Calculated results with some random noise added

β-Ga<sub>2</sub>O<sub>3</sub>, F hopping between interstitial positions, 1+ charge state / approximate HSE (remark: The lowest form's or the saddle's largest moves, in the smaller cell and then in HSE06, add up to over 0.8 Å, so HSE06's value is less sure; At the highest saddle the closed shell isn't the lowest electronic state) / energy barrier for migration along [0 1 0]: 2.05 eV
indium gallium zinc oxide (InGaZnO<sub>4</sub>) [P2/m, #10], Mg<sub>Zn</sub>–Sn<sub>Ga</sub> complex, ordered alloy structure / approximate HSE / binding energy E<sub>b</sub> (> 0 is attractive) for neutral defects: -0.14 eV
sapphire (Al<sub>2</sub>O<sub>3</sub>), La<sub>Al</sub>–Zn<sub>Al</sub> complex / approximate HSE / binding energy E<sub>b</sub> (> 0 is attractive) for (La<sub>Al</sub>-Zn<sub>Al</sub>) (q = -1) from La<sub>Al</sub> (q = 0) + Zn<sub>Al</sub> (q = -1): 0.18 eV
2H-WSe<sub>2</sub>, Cl<sub>Se</sub>–N<sub>Se</sub> complex / approximate HSE / binding energy E<sub>b</sub> (> 0 is attractive) for Fermi energy at mid-gap: 0.7 eV